Machine-learning estimates, not calculations

Formula	Symmetry	Case	Functional	Result
Al1 N1	-	vacancy–P defect pair (V_Al–P_N)	estimated HSE06	Eb for P_N[0] + V_Al[−1] -> (P_N-V_Al)[−1] (positive = bound) 2.82 eV
Al1 As1	-	vacancy–Ge defect pair (V_As–Ge_Al)	ML-estimated HSE06	Eb for Ge_Al[+1] + V_As[−1] -> (Ge_Al-V_As)[0] (positive = bound) 1.05 eV
Hf1 O2	Pca21	W–Sc defect pair (W_Hf–Sc_Hf)	ML-estimated HSE06	Eb for Sc_Hf[−1] + W_Hf[−6] -> (Sc_Hf-W_Hf)[−7] (positive = bound) -0.64 eV
zinc-blende SiGe	F-43m	interstitial Na next to interstitial Na, an ordered alloy	ML-estimated HSE06	Eb for Na_i[+1] + Na_i[+1] -> (Na_i-Na_i)[+2] (positive = bound) -0.27 eV
As1 Ga1	-	Li–Cd defect pair (Li_Ga–Cd_Ga)	ML-HSE06	Eb for Cd_Ga[−1] + Li_Ga[−2] -> (Cd_Ga-Li_Ga)[−3] (positive = bound) -0.59 eV
monoclinic ZrO2	P21/c	O–Mg defect pair (O_i–Mg_Zr)	surrogate HSE06	Eb for neutral defects (positive = bound) 1.25 eV
antiferrodistortive SrTiO3	-	vacancy–Ca defect pair (V_Sr–Ca_Ti)	estimated HSE06	Eb for Fermi level in the middle of the gap (positive = bound) -0.19 eV
O1 Zn1	-	K–Al defect pair (K_i–Al_Zn)	ML-HSE06	Eb for Al_Zn[+1] + K_i[+1] -> (Al_Zn-K_i)[+2] (positive = bound) -0.52 eV
α-quartz SiO2	P3221	H–Ca defect pair (H_i–Ca_Si)	surrogate HSE06	Eb for Ca_Si[−2] + H_i[−1] -> (Ca_Si-H_i)[−3] (positive = bound) -1.11 eV
beta-Ga2O3	C2/m	interstitial K next to interstitial O	estimated HSE06	Eb for K_i[+1] + O_i[+1] -> (K_i-O_i)[+2] (positive = bound) -0.12 eV
Te1 Zn1	-	N–Ga defect pair (N_Te–Ga_Zn)	ML-predicted HSE06	Eb for neutral defects (positive = bound) 2.84 eV
ordered Hf0.5Zr0.5O2	Pc	Ca–As defect pair (Ca_Hf–As_Zr), an ordered alloy	ML-predicted HSE06	Eb for As_Zr[+1] + Ca_Hf[0] -> (As_Zr-Ca_Hf)[+1] (positive = bound) 0.72 eV